Estimated by a model fitted to DFT

{"compound": "bixbyite In2O3", "system": "one W atom in place of a host In atom adjacent to P on the O sublattice", "method": "surrogate HSE06", "remark": "shallow levels aren't counted", "(+8/+6) level measured from the valence band maximum [eV]": 0.72}